Machine-learning estimates, not calculations

Zr(0001) on MoN(10−11) (δ-MoN structure) by ML-r2SCAN+rVV10 (remark: this method has passed no lab check, and failed one on pairs that react) => separation work 4.5 J/m2
B2 LiTl(100) on top of tetragonal TiH₂(112) by ML-r2SCAN+rVV10 => ideal work of separation (W_sep) 1.32 J/m2
trigonal MgBr₂(0001) on top of cubic BP(111)B by ML-r2SCAN+rVV10 => ideal work of separation (W_sep) 0.21 J/m2
orthorhombic ScSi(010) on top of anosovite-type Ta₃N₅(001) by ML-r2SCAN+rVV10 (remark: this method failed a lab check: work of separation) => ideal work of separation (W_sep) 2.5 J/m2
cubic NaBr(100) on top of defect chalcopyrite ZnAl₂Te₄(100) by ML-r2SCAN+rVV10 => ideal work of separation (W_sep) 0.15 J/m2
Sr(111) on Mo2B(101) (CuAl2 structure) by ML-r2SCAN+rVV10 (remark: this method has passed no lab check, and failed one on pairs that react) => separation work 2.26 J/m2
Y(0001) deposited on HfSiO₄(100) by ML-r2SCAN+rVV10 (remark: this method failed a lab check: a work of adhesion's change between two substrates) => separation work 1.76 J/m2
La(001) deposited on VN(001) by ML-r2SCAN+rVV10 (remark: this method has passed no lab check, and failed one on pairs that react) => separation work 2.03 J/m2
I4/mmm La2BiO2(101) on Fddd TiSi2(111) by ML-r2SCAN+rVV10 => ideal work of separation (W_sep) 1.23 J/m2
rhombohedral Sr₂NI(0001) on top of cubic BaZrO₃(100) by ML-r2SCAN+rVV10 => ideal work of separation (W_sep) 0.25 J/m2
Ga(010) deposited on MgWO₄(010) by ML-r2SCAN+rVV10 (remark: this method failed a lab check: a work of adhesion's change between two substrates) => separation work 0.3 J/m2
Au(001) deposited on Ni₂Si(101) by ML-r2SCAN+rVV10 (remark: this method has passed no lab check, and failed one on pairs that react) => separation work 2.96 J/m2